Crystal  Method  Remark  Separation work [J m-2]
Fe(110)/anti-rutile-structured Ti₂N(101)  ML-r2SCAN+rVV10  this method failed a lab check  3.45
Pb(001)/TaN-terminated ε-Fe2N-structured Ta₂N(1̄21̄1)  ML-r2SCAN+rVV10  this method failed a lab check  1.86
Li(110)/orthorhombic perovskite-structured NaTaO₃(001)  ML-r2SCAN+rVV10  this method failed a lab check  1.48
Ti(0001)/wurtzite-structured BeO(112̄0)  ML-r2SCAN+rVV10  this method failed a lab check  1.48